Q: What does ML-DFT (r2SCAN) give for W with Tc in solid solution (700 K)?
A: The ΔG_seg at grain boundaries is -0.61 eV.

Q: What does ML-DFT (r2SCAN) give for Ir with Al in solid solution (700 K)?
A: The ΔG_seg at grain boundaries is -0.23 eV.

Task: estimate the ML-DFT (r2SCAN) result for Pt with P in solid solution (400 K).
Answer: ΔG_seg at grain boundaries -1.49 eV

Q: What does ML-DFT (r2SCAN) give for Co with S in solid solution (600 K)?
A: The ΔG_seg at grain boundaries is -1.05 eV.

Task: estimate the ML-DFT (r2SCAN) result for Ni with Ta in solid solution (550 K).
Answer: ΔG_seg at grain boundaries -0.51 eV

Task: estimate the ML-DFT (r2SCAN) result for N in Al at 550 K.
Answer: ΔG_seg at grain boundaries -0.36 eV

Task: estimate the ML-DFT (r2SCAN) result for In in Al at 450 K.
Answer: ΔG_seg at grain boundaries -0.52 eV

Task: estimate the ML-DFT (r2SCAN) result for La in Ir at 400 K.
Answer: ΔG_seg at grain boundaries -2.16 eV

Task: estimate the ML-DFT (r2SCAN) result for Ti with Zr in solid solution (900 K).
Answer: ΔG_seg at grain boundaries -0.16 eV

Q: What does ML-DFT (r2SCAN) give for selenium in hexagonal close-packed cobalt at 400 K?
A: The ΔG_seg at grain boundaries is -0.77 eV.

Task: estimate the ML-DFT (r2SCAN) result for Co with V in solid solution (750 K).
Answer: ΔG_seg at grain boundaries -0.18 eV

Q: What does ML-DFT (r2SCAN) give for Ag with Mg in solid solution (400 K)?
A: The ΔG_seg at grain boundaries is -0.16 eV.